Q: What does ML-DFT (r2SCAN) give for InNaP in C2/m?
A: The shear modulus is 20.0 GPa.

Q: What does ML-DFT (r2SCAN) give for CoGa20HfSm2 in P4/mmm?
A: The shear modulus is 33.1 GPa.

Task: estimate the ML-r2SCAN+rVV10 result for Al6As3HfSb5 in R-3c.
Answer: shear modulus 30.3 GPa

Q: What does ML-DFT (r2SCAN) give for BiC2Hf3NbZn in P-6m2?
A: The shear modulus is 76 GPa.

Q: What does ML-DFT (r2SCAN) give for CrSc15Si16 in Cm?
A: The shear modulus is 74 GPa.

Task: estimate the ML-r2SCAN+U result for Co3HgO32P8Zn8 in P-1.
Answer: shear modulus 41.2 GPa

Q: What does ML-DFT (r2SCAN) give for CaGeTe2 in Pc?
A: The shear modulus is 19.7 GPa.

Task: estimate the ML-r2SCAN+rVV10 result for C23H27BaO4 in P1.
Answer: shear modulus 5.6 GPa

Task: estimate the ML-r2SCAN+rVV10 result for BaLi2S4Si in I-42m.
Answer: shear modulus 25.8 GPa

Task: estimate the ML-DFT (r2SCAN) result for Mg55Zr3Al18 in P-6m2.
Answer: shear modulus 29.2 GPa

Task: estimate the ML-DFT (r2SCAN) result for PtSb2Sc2 in P63mc.
Answer: shear modulus 39.5 GPa

Task: estimate the ML-DFT (r2SCAN) result for AlBaMnO9RuY3 in Pmc21.
Answer: shear modulus 69 GPa

Q: What does ML-DFT (r2SCAN) give for LaP12Ru5Sb2 in Pbcm?
A: The shear modulus is 106 GPa.

Q: What does ML-r2SCAN+rVV10 give for La2BiAs2 in P4/mbm?
A: The shear modulus is 27.9 GPa.

Task: estimate the ML-DFT-PBEsol result for ScNbVZn3Ga5 in P4/mbm.
Answer: shear modulus 74 GPa

Task: estimate the ML-DFT (r2SCAN) result for Cr2Fe2Si2Zr in Pnnm.
Answer: shear modulus 91 GPa